Surrogate-model predictions

## orthorhombic Fe3Al2Si4(010) on monoclinic Cu2SiS3(010)
estimated r²SCAN+rVV10 results
remark: this method failed a lab check: work of separation
work of separation: 1.88 J/m²

## TiSi2(111) [Fddd] on orthorhombic Y4C5(100)
estimated r²SCAN+rVV10 results
work of separation: 1.59 J/m²

## MoSi2-type TaNi2(001) on orthorhombic Ag3Sn(001)
estimated r²SCAN+rVV10 results
work of separation: 3.06 J/m²

## R3m NiS(02-21) on Pnma LaYO3(100)
estimated r²SCAN+rVV10 results
remark: this method failed a lab check: work of separation
work of separation: 1.15 J/m²

## hexagonal YCu5(10-10) on tetragonal HfSiS(001)
estimated r²SCAN+rVV10 results
work of separation: 1.55 J/m²

## Pb(111) on top of N-terminated Ta2N(−12−11)
estimated r²SCAN+rVV10 results
remark: this method has passed no lab check, and failed one on pairs that react
work of separation: 1.53 J/m²

## orthorhombic NiSi(011) on cubic TmAu(100)
estimated r²SCAN+rVV10 results
work of separation: 3.43 J/m²

## tetragonal Sr2Nb5O9(001) on cubic CuI(100)
estimated r²SCAN+rVV10 results
remark: this method failed a lab check: work of separation
work of separation: 0.96 J/m²

## rhombohedral B13C2(0001) on trigonal BaMg2Sb2(0001)
estimated r²SCAN+rVV10 results
remark: this method failed a lab check: work of separation
work of separation: 1.65 J/m²

## hexagonal Ti5Si3(0001) on rhombohedral YI3(0001)
estimated r²SCAN+rVV10 results
remark: this method failed a lab check: work of separation
work of separation: 1.01 J/m²

## R-3m Pt3Te4(0001) on P42/mmc PtS(101)
estimated r²SCAN+rVV10 results
remark: this method failed a lab check: work of separation
work of separation: 0.73 J/m²

## bcc Ta(100) on fcc Au(110)
estimated r²SCAN+rVV10 results
work of separation: 4.4 J/m²

## Nb(110) on top of α-cristobalite-structured SiO2(101)
estimated r²SCAN+rVV10 results
remark: this method failed a lab check: a work of adhesion's change between two substrates
work of separation: 0.7 J/m²

## hexagonal Co(10-10) on orthorhombic AuSn4(110)
estimated r²SCAN+rVV10 results
work of separation: 2.74 J/m²

## Na(110) on top of AlPO4(10−12)
estimated r²SCAN+rVV10 results
remark: this method failed a lab check: a work of adhesion's change between two substrates
work of separation: 0.85 J/m²

## tetragonal Ta2Ni(110) on rhombohedral Bi4Se3(0001)
estimated r²SCAN+rVV10 results
work of separation: 2.76 J/m²

## fcc Co(100) on orthorhombic Ag2BaSnS4(001)
estimated r²SCAN+rVV10 results
remark: this method failed a lab check: work of separation
work of separation: 2.12 J/m²

## half-Heusler LiZnN(110) on trigonal GeO2(01-11)
estimated r²SCAN+rVV10 results
work of separation: 1.83 J/m²

## fcc Pb(111) on orthorhombic SrSn(010)
estimated r²SCAN+rVV10 results
work of separation: 0.85 J/m²

## tetragonal Ag2BaGeS4(001) on cubic BaTe(100)
estimated r²SCAN+rVV10 results
work of separation: 0.59 J/m²

## trigonal SiTe2(10-10) on cubic GaSb(110)
estimated r²SCAN+rVV10 results
remark: this method failed a lab check: work of separation
work of separation: 0.46 J/m²

## Fddd RuGa2(111) on P-3m1 BaMg2Sb2(10-11)
estimated r²SCAN+rVV10 results
work of separation: 1.35 J/m²

## WC-type ZrTe(10-10) on rhombohedral PdCoO2(0001)
estimated r²SCAN+rVV10 results
work of separation: 2.58 J/m²

## hexagonal SrAs(10-10) on orthorhombic In4Se3(010)
estimated r²SCAN+rVV10 results
work of separation: 0.61 J/m²

## tetragonal Mn2Au(001) on orthorhombic Cu2SnTe3(010)
estimated r²SCAN+rVV10 results
work of separation: 1.82 J/m²

## TaN(11-20) [P-6m2] on tetragonal Ba2HfS4(001)
estimated r²SCAN+rVV10 results
remark: this method failed a lab check: work of separation
work of separation: 1.93 J/m²

## Nb(110) on top of ZrSiO4(100)
estimated r²SCAN+rVV10 results
remark: this method failed a lab check: a work of adhesion's change between two substrates
work of separation: 1.63 J/m²

## Y(0001) on top of rutile-structured SiO2(110)
estimated r²SCAN+rVV10 results
remark: this method failed a lab check: a work of adhesion's change between two substrates
work of separation: 2.08 J/m²

## orthorhombic BaPd(111) on hexagonal Nb2GaC(0001)
estimated r²SCAN+rVV10 results
work of separation: 2.44 J/m²

## tetragonal MnF2(100) on tetragonal RbAgO(110)
estimated r²SCAN+rVV10 results
work of separation: 0.49 J/m²

## cubic LaS(100) on tetragonal Zr3Te(100)
estimated r²SCAN+rVV10 results
work of separation: 1.73 J/m²

## tetragonal CdSiAs2(101) on orthorhombic PtGeSe(010)
estimated r²SCAN+rVV10 results
work of separation: 0.55 J/m²